Surrogate-model predictions

P42/nmc Nb4O5 (100) on Pm-3m VRh3 (111) by ML-estimated r2SCAN+rVV10 → work of separation per unit area 3.77 J/m^2
P6/mmm TiB2 (10-12) on Pa-3 PdAs2 (100) by ML-estimated r2SCAN+rVV10 → work of separation per unit area 3.14 J/m^2
P4/nmm InBi (102) on P6/mmm BaAg5 (11-21) by ML-estimated r2SCAN+rVV10 → work of separation per unit area 1.35 J/m^2
P4/nmm InBi(001) on P4/mbm Hf3Si2(110) by ML-estimated r2SCAN+rVV10 → work of separation per unit area 2.33 J/m^2
Im-3m K (100) on I4/mmm TiAl3 (112) by ML-estimated r2SCAN+rVV10 → work of separation per unit area 0.71 J/m^2
P-62m Pt2Ge(10-10) on Ibam Ba2ZnAs2(010) by ML-estimated r2SCAN+rVV10 (remark: this method failed a lab check: work of separation) → work of separation per unit area 1.86 J/m^2
P63/mmc Ti3Al (0001) on P-6m2 TaN (11-20) by ML-estimated r2SCAN+rVV10 → work of separation per unit area 4.74 J/m^2
Fm-3m ThN (100) on P-6m2 NbN (10-11) by ML-estimated r2SCAN+rVV10 → work of separation per unit area 2.32 J/m^2
I-4 Ni3P (110) on I-42m Cu2HgSiTe4 (001) by ML-estimated r2SCAN+rVV10 (remark: this method failed a lab check: work of separation) → work of separation per unit area 1.12 J/m^2
Fm-3m HfN(100) on P3121 Te(10-10) by ML-estimated r2SCAN+rVV10 (remark: this method failed a lab check: work of separation) → work of separation per unit area 1.64 J/m^2
Fd-3m Ti2C(111) on P63/m Ba4Ta2O9(0001) by ML-estimated r2SCAN+rVV10 (remark: this method failed a lab check: work of separation) → work of separation per unit area 0.76 J/m^2
I4/mmm WSi2(001) on Fddd TiSi2(111) by ML-estimated r2SCAN+rVV10 → work of separation per unit area 2.76 J/m^2
P42/mnm RuO2 (110) on P-3m1 CaCd2Sb2 (01-11) by ML-estimated r2SCAN+rVV10 (remark: this method failed a lab check: work of separation) → work of separation per unit area 1.57 J/m^2
I-42d CdSnP2 (100) on I4/mmm Ba3In2O6 (001) by ML-estimated r2SCAN+rVV10 → work of separation per unit area 0.81 J/m^2
Pm-3m LuPd (110) on P21/m ZrTe3 (10-1) by ML-estimated r2SCAN+rVV10 → work of separation per unit area 1.89 J/m^2
Fm-3m NbN (100) on P42/mnm TiO2 (100) by ML-estimated r2SCAN+rVV10 (remark: this method failed a lab check: work of separation) → work of separation per unit area 1.43 J/m^2